According to ML-HSE06 + SOC, Al0.125In0.875As/In0.125Ga0.875N on ZnO(10−10) (remark: this method failed a lab check) has a conduction-band offset (In0.125Ga0.875N minus Al0.125In0.875As) of 0.34 eV.
According to ML-HSE06 + SOC, Hg0.625Mg0.375S0.8125Se0.1875/MgSe on Si0.25Ge0.75(001) (remark: this method failed a lab check) has a conduction-band offset (MgSe minus Hg0.625Mg0.375S0.8125Se0.1875) of 1.51 eV.
According to ML-HSE06 + SOC, Al0.25Ga0.75As/In0.3125Al0.6875As0.5P0.5 on InP(001) (remark: this method failed a lab check) has a conduction-band offset (In0.3125Al0.6875As0.5P0.5 minus Al0.25Ga0.75As) of 0.21 eV.
According to ML-HSE06 + SOC, the Ga0.5Al0.5As/Al0.3125In0.6875P heterojunction, strained to AlAs (001) (remark: this method failed a lab check) has a conduction-band offset (In0.6875Al0.3125P minus Al0.5Ga0.5As) of -0.11 eV.
At the ML-HSE06 + SOC level, the Si0.4375Ge0.5Sn0.0625/Ga0.6875Al0.3125As heterojunction, strained to Si0.3125Ge0.6875 (001) (remark: this method failed a lab check) shows a conduction-band offset (Al0.3125Ga0.6875As minus Si0.4375Ge0.5Sn0.0625) of 0.24 eV.
According to ML-HSE06 + SOC, the In0.1875Al0.8125As0.8125Sb0.1875/Hg0.375Mg0.625S0.4375Se0.5625 heterojunction, strained to GaAs (001) (remark: this method failed a lab check) has a conduction-band offset (Hg0.375Mg0.625S0.4375Se0.5625 minus In0.1875Al0.8125As0.8125Sb0.1875) of -0.72 eV.
At the ML-HSE06 + SOC level, the GaSb0.6875As0.3125/In0.1875Al0.625Ga0.1875P heterojunction, strained to GaAs (001) (remark: this method failed a lab check) shows a conduction-band offset (In0.1875Al0.625Ga0.1875P minus GaAs0.3125Sb0.6875) of -0.24 eV.
According to ML-HSE06 + SOC, Hg0.5625Cd0.3125Mg0.125Te/CdSe0.125Te0.875 on CdTe(001) (remark: this method failed a lab check) has a conduction-band offset (CdSe0.125Te0.875 minus Hg0.5625Cd0.3125Mg0.125Te) of 0.44 eV.
According to ML-HSE06 + SOC, the Al0.9375In0.0625N/In0.0625Al0.6875Ga0.25N heterojunction, strained to In0.1875Ga0.8125N (0001) (remark: this method failed a lab check) has a conduction-band offset (In0.0625Al0.6875Ga0.25N minus In0.0625Al0.9375N) of -0.37 eV.
At the ML-HSE06 + SOC level, the Al0.6875In0.3125P/In0.0625Al0.3125Ga0.625P heterojunction, strained to Ge (110) (remark: this method failed a lab check) shows a conduction-band offset (In0.0625Al0.3125Ga0.625P minus In0.3125Al0.6875P) of 0.10 eV.
At the ML-HSE06 + SOC level, the InP0.625As0.375/Ga0.25In0.75P heterojunction, strained to Si0.5Ge0.5 (001) (remark: this method failed a lab check) shows a conduction-band offset (In0.75Ga0.25P minus InAs0.375P0.625) of 0.27 eV.
At the ML-HSE06 + SOC level, the In0.6875Al0.125Ga0.1875P/MgSe0.6875S0.3125 heterojunction, strained to InP (001) (remark: this method failed a lab check) shows a conduction-band offset (MgS0.3125Se0.6875 minus In0.6875Al0.125Ga0.1875P) of 0.58 eV.
At the ML-HSE06 + SOC level, GaSb/In0.25Al0.75As0.1875Sb0.8125 on InAs(001) (remark: this method failed a lab check) shows a conduction-band offset (In0.25Al0.75As0.1875Sb0.8125 minus GaSb) of 0.41 eV.
At the ML-HSE06 + SOC level, Al0.5Ga0.5N/In0.25Al0.0625Ga0.6875N on Al0.6875Ga0.3125N(0001) (remark: this method failed a lab check) shows a conduction-band offset (In0.25Al0.0625Ga0.6875N minus Al0.5Ga0.5N) of -1.23 eV.
According to ML-HSE06 + SOC, In0.3125Al0.6875P0.5Sb0.5/AlSb on InP(001) (remark: this method failed a lab check) has a conduction-band offset (AlSb minus In0.3125Al0.6875P0.5Sb0.5) of 0.02 eV.
At the ML-HSE06 + SOC level, the Cd0.4375Zn0.5625Se/Al0.25Ga0.75As0.625Sb0.375 heterojunction, strained to GaAs (001) (remark: this method failed a lab check) shows a conduction-band offset (Al0.25Ga0.75As0.625Sb0.375 minus Zn0.5625Cd0.4375Se) of 0.61 eV.
At the ML-HSE06 + SOC level, the Ga0.6875In0.3125As/Al0.125Ga0.875As0.1875P0.8125 heterojunction, strained to In0.25Ga0.75P (001) (remark: this method failed a lab check) shows a conduction-band offset (Al0.125Ga0.875As0.1875P0.8125 minus In0.3125Ga0.6875As) of 0.38 eV.
At the ML-HSE06 + SOC level, the Zn0.4375Cd0.5625Se0.625Te0.375/CdSe heterojunction, strained to Zn0.875Cd0.125Te (001) (remark: this method failed a lab check) shows a conduction-band offset (CdSe minus Zn0.4375Cd0.5625Se0.625Te0.375) of -0.40 eV.
According to ML-HSE06 + SOC, the Ga0.875In0.125P/Ga0.625Al0.375P heterojunction, strained to Ge (110) (remark: this method failed a lab check) has a conduction-band offset (Al0.375Ga0.625P minus In0.125Ga0.875P) of -0.08 eV.
At the ML-HSE06 + SOC level, the Ge0.5625Si0.4375/Ge0.5Si0.5 heterojunction, strained to Ge (110) (remark: this method failed a lab check) shows a conduction-band offset (Si0.5Ge0.5 minus Si0.4375Ge0.5625) of -0.04 eV.
According to ML-HSE06 + SOC, the In0.25Al0.5Ga0.25Sb/In0.125Al0.5625Ga0.3125Sb heterojunction, strained to GaAs (001) (remark: this method failed a lab check) has a conduction-band offset (In0.125Al0.5625Ga0.3125Sb minus In0.25Al0.5Ga0.25Sb) of 0.00 eV.
At the ML-HSE06 + SOC level, the Ga0.375In0.625As/In0.25Al0.75As0.8125P0.1875 heterojunction, strained to AlAs0.3125P0.6875 (001) (remark: this method failed a lab check) shows a conduction-band offset (In0.25Al0.75As0.8125P0.1875 minus In0.625Ga0.375As) of 0.37 eV.
According to ML-HSE06 + SOC, Al0.5625Ga0.4375Sb/InAs0.375P0.375Sb0.25 on In0.6875Al0.3125As(001) (remark: this method failed a lab check) has a conduction-band offset (InAs0.375P0.375Sb0.25 minus Al0.5625Ga0.4375Sb) of -0.97 eV.
At the ML-HSE06 + SOC level, the Zn0.1875Cd0.8125S0.625Se0.375/Zn0.6875Hg0.3125Se heterojunction, strained to Ge0.875Sn0.125 (110) (remark: this method failed a lab check) shows a conduction-band offset (Hg0.3125Zn0.6875Se minus Zn0.1875Cd0.8125S0.625Se0.375) of -0.14 eV.
At the ML-HSE06 + SOC level, the Ga0.1875Al0.8125Sb/In0.25Ga0.75As0.375Sb0.625 heterojunction, strained to GaSb (001) (remark: this method failed a lab check) shows a conduction-band offset (In0.25Ga0.75As0.375Sb0.625 minus Al0.8125Ga0.1875Sb) of -0.90 eV.
At the ML-HSE06 + SOC level, the Al0.375Ga0.625As0.875P0.125/In0.4375Al0.5625As0.75Sb0.25 heterojunction, strained to InAs0.0625P0.9375 (001) (remark: this method failed a lab check) shows a conduction-band offset (In0.4375Al0.5625As0.75Sb0.25 minus Al0.375Ga0.625As0.875P0.125) of 0.06 eV.
According to ML-HSE06 + SOC, the Ga0.1875Al0.8125P/AlP0.4375As0.5625 heterojunction, strained to GaAs (110) (remark: this method failed a lab check) has a conduction-band offset (AlAs0.5625P0.4375 minus Al0.8125Ga0.1875P) of 0.08 eV.
At the ML-HSE06 + SOC level, the AlP0.8125As0.1875/Zn0.1875Mg0.8125S0.75Se0.25 heterojunction, strained to InP (110) (remark: this method failed a lab check) shows a conduction-band offset (Zn0.1875Mg0.8125S0.75Se0.25 minus AlAs0.1875P0.8125) of 0.29 eV.
At the ML-HSE06 + SOC level, the AlSb/AlSb0.6875As0.3125 heterojunction, strained to In0.375Al0.625As (001) (remark: this method failed a lab check) shows a conduction-band offset (AlAs0.3125Sb0.6875 minus AlSb) of 0.02 eV.
According to ML-HSE06 + SOC, the Al0.375In0.625P/In0.4375Ga0.5625As0.5P0.5 heterojunction, strained to In0.8125Ga0.1875P (001) (remark: this method failed a lab check) has a conduction-band offset (In0.4375Ga0.5625As0.5P0.5 minus In0.625Al0.375P) of -0.49 eV.
At the ML-HSE06 + SOC level, the Ga0.375Al0.625Sb/In0.25Al0.4375Ga0.3125Sb heterojunction, strained to In0.75Al0.25As (001) (remark: this method failed a lab check) shows a conduction-band offset (In0.25Al0.4375Ga0.3125Sb minus Al0.625Ga0.375Sb) of -0.04 eV.
According to ML-HSE06 + SOC, the In0.25Ga0.75As0.6875Sb0.3125/In0.1875Al0.0625Ga0.75As0.5Sb0.5 heterojunction, strained to InP (001) (remark: this method failed a lab check) has a conduction-band offset (In0.1875Al0.0625Ga0.75As0.5Sb0.5 minus In0.25Ga0.75As0.6875Sb0.3125) of 0.23 eV.